ML-r2SCAN with HSE06's shift gives (Nb2O5)0.342(HfO2)0.658 glass (remark: a learned potential made the glass; this method failed a lab check) a predicted band gap energy by the Tauc method of 4.28 eV.
ML-r2SCAN with HSE06's shift predicts that amorphous As37La37Zn26 oxide (remark: a learned potential made the glass; this method failed a lab check) has a predicted band gap energy by the Tauc method of 4.60 eV.
ML-r2SCAN with HSE06's shift predicts that Al0.68Si0.32O0.712N0.632 glass (remark: a learned potential made the glass; this method failed a lab check) has a predicted band gap energy by the Tauc method of 4.79 eV.
ML-r2SCAN with HSE06's shift predicts that Si0.96W0.04O1.242N0.532 glass (remark: a learned potential made the glass; this method failed a lab check) has a predicted band gap energy by the Tauc method of 4.52 eV.
ML-r2SCAN with HSE06's shift gives amorphous In29Nb25Te46 (remark: a learned potential made the glass; this method failed a lab check) a predicted band gap energy by the Tauc method of 1.13 eV.
ML-r2SCAN with HSE06's shift predicts that Nb0.56Y0.21Sr0.17Al0.06O1.486N0.326 glass (remark: a learned potential made the glass; this method failed a lab check) has a predicted band gap energy by the Tauc method of 3.72 eV.
ML-r2SCAN with HSE06's shift gives amorphous Ti78Al16N4Nb2 oxide (remark: a learned potential made the glass; this method failed a lab check) a predicted band gap energy by the Tauc method of 4.00 eV.
ML-r2SCAN with HSE06's shift gives (Y2O3)0.379(TiO2)0.621 glass (remark: a learned potential made the glass; this method failed a lab check) a predicted band gap energy by the Tauc method of 4.44 eV.
ML-r2SCAN with HSE06's shift gives amorphous Al51Ge49 oxide (remark: a learned potential made the glass; this method failed a lab check) a predicted band gap energy by the Tauc method of 4.54 eV.
ML-r2SCAN with HSE06's shift gives Mg4As12Se84 glass (at.%) (remark: a learned potential made the glass; this method failed a lab check) a predicted band gap energy by the Tauc method of 1.49 eV.
ML-r2SCAN with HSE06's shift predicts that As22Te72Se6 glass (at.%) (remark: a learned potential made the glass; this method failed a lab check) has a predicted band gap energy by the Tauc method of 0.62 eV.
ML-r2SCAN with HSE06's shift predicts that (In2O3)0.319(TeO2)0.582(Sc2O3)0.099 glass (remark: a learned potential made the glass; this method failed a lab check) has a predicted band gap energy by the Tauc method of 3.53 eV.
ML-r2SCAN with HSE06's shift gives amorphous La oxynitride with 37% N (remark: a learned potential made the glass; this method failed a lab check) a predicted band gap energy by the Tauc method of 2.73 eV.
ML-r2SCAN with HSE06's shift predicts that (HfO2)0.65(SrO)0.35 glass (remark: a learned potential made the glass; this method failed a lab check) has a predicted band gap energy by the Tauc method of 5.48 eV.
ML-r2SCAN with HSE06's shift gives (SiO2)0.89(TeO2)0.11 glass (remark: a learned potential made the glass; this method failed a lab check) a predicted band gap energy by the Tauc method of 5.09 eV.
ML-r2SCAN with HSE06's shift predicts that (Al2O3)0.568(La2O3)0.127(HfO2)0.203(TiO2)0.102 glass (remark: a learned potential made the glass; this method failed a lab check) has a predicted band gap energy by the Tauc method of 4.63 eV.
ML-r2SCAN with HSE06's shift predicts that (ZrO2)0.86(WO3)0.14 glass (remark: a learned potential made the glass; this method failed a lab check) has a predicted band gap energy by the Tauc method of 4.30 eV.
ML-r2SCAN with HSE06's shift predicts that (SiO2)0.487(B2O3)0.181(TiO2)0.262(La2O3)0.069 glass (remark: a learned potential made the glass; this method failed a lab check) has a predicted band gap energy by the Tauc method of 4.63 eV.
ML-r2SCAN with HSE06's shift gives (Ta2O5)0.491(Y2O3)0.287(Al2O3)0.074(HfO2)0.148 glass (remark: a learned potential made the glass; this method failed a lab check) a predicted band gap energy by the Tauc method of 4.91 eV.
ML-r2SCAN with HSE06's shift predicts that Si0.68B0.17La0.15O0.127N1.142 glass (remark: a learned potential made the glass; this method failed a lab check) has a predicted band gap energy by the Tauc method of 4.18 eV.
ML-r2SCAN with HSE06's shift predicts that (B2O3)0.303(SiO2)0.465(Al2O3)0.106(ZrO2)0.127 glass (remark: a learned potential made the glass; this method failed a lab check) has a predicted band gap energy by the Tauc method of 6.11 eV.
ML-r2SCAN with HSE06's shift predicts that (In2O3)0.395(Ga2O3)0.155(WO3)0.248(ZnO)0.202 glass (remark: a learned potential made the glass; this method failed a lab check) has a predicted band gap energy by the Tauc method of 3.27 eV.
ML-r2SCAN with HSE06's shift gives amorphous Ge24Ti76 (remark: a learned potential made the glass; this method failed a lab check) a predicted band gap energy by the Tauc method of 2.88 eV.
ML-r2SCAN with HSE06's shift predicts that Al0.54Mg0.46O0.508N0.508 glass (remark: a learned potential made the glass; this method failed a lab check) has a predicted band gap energy by the Tauc method of 3.51 eV.
ML-r2SCAN with HSE06's shift predicts that Ge75Te14Se11 glass (at.%) (remark: a learned potential made the glass; this method failed a lab check) has a predicted band gap energy by the Tauc method of 0.37 eV.
ML-r2SCAN with HSE06's shift gives Ge39Sb17Se44 glass (at.%) (remark: a learned potential made the glass; this method failed a lab check) a predicted band gap energy by the Tauc method of 0.66 eV.
ML-r2SCAN with HSE06's shift gives amorphous Fe52Ta29Al19 oxide (remark: a learned potential made the glass; this method failed a lab check) a predicted band gap energy by the Tauc method of 4.24 eV.
ML-r2SCAN with HSE06's shift predicts that (In2O3)0.258(MgO)0.289(SnO2)0.252(TiO2)0.201 glass (remark: a learned potential made the glass; this method failed a lab check) has a predicted band gap energy by the Tauc method of 3.18 eV.
ML-r2SCAN with HSE06's shift predicts that Ge17As27Te56 glass (at.%) (remark: a learned potential made the glass; this method failed a lab check) has a predicted band gap energy by the Tauc method of 0.68 eV.
ML-r2SCAN with HSE06's shift gives (HfO2)0.43(TiO2)0.36(ZrO2)0.21 glass (remark: a learned potential made the glass; this method failed a lab check) a predicted band gap energy by the Tauc method of 4.29 eV.
ML-r2SCAN with HSE06's shift predicts that (HfO2)0.43(WO3)0.4(GeO2)0.1(TiO2)0.07 glass (remark: a learned potential made the glass; this method failed a lab check) has a predicted band gap energy by the Tauc method of 4.21 eV.
ML-r2SCAN with HSE06's shift predicts that amorphous Lu81Zr13La6 oxynitride with 41% N (remark: a learned potential made the glass; this method failed a lab check) has a predicted band gap energy by the Tauc method of 3.18 eV.